Values estimated by a neural network for real and hypothetical materials.

Within ML-r²SCAN shifted to the HSE06 gap, CsBe₂InF₈ [#12] is found to have a direct-transition absorption coefficient α(589 nm) of 0.0 per μm.

Within ML-r²SCAN+U shifted to the HSE06 gap, Sr2Ni(VO4)2 [P21/c] is found to have an ideal solar cell efficiency for a 0.5 μm thick absorber with direct absorption only of 0.0 %.

Within ML-DFT (r2SCAN), CaRuPtAl₂ [#119] is found to have a density of states at the Fermi level of 0.265 per eV per atom.

Ba3Rh4Ge4 [I-43m] was studied in ML-DFT (r2SCAN), where its shear wave velocity equals 2.30 km s⁻¹.

CrSbS [#198] was studied in ML-DFT (r2SCAN), where its energy distance to the next-lowest conduction band with the same spin orientation equals 0.00 eV.

Within ML-r²SCAN with spin–orbit coupling, Cs₃PbZn₂F₉ [#164] is found to have a conduction-band spin splitting Δc of 0.0 meV.

ZnAl2Te4 [I-4] was studied in ML-r²SCAN+rVV10, where its vibrational contribution to the free energy at 1000 K equals -438 meV/atom.

Within ML-DFT (r2SCAN), PrFe₃CoCuPt [#123] (remark: 4f moments left out) is found to have a magnitude of the spin polarization at the Fermi level of 38.4 %.

Within ML-DFT (r2SCAN), FeCoAl3 [Cmmm] is found to have a colour parameter L* of 74.9.

Ge26H10F2N4S2 [P-1] was studied in ML-r²SCAN+rVV10, where its energy spacing of the two uppermost valence bands equals 0.158 eV.

NaAuGa₂Se₄ [#82] was studied in ML-r²SCAN+rVV10 shifted to the HSE06 gap, where its refractive index along the c axis at 589 nm equals 2.92.

Within ML-r²SCAN and r²SCAN+rVV10, BiAl2Se4 [P4/nnc] is found to have a refr. index of 2.66.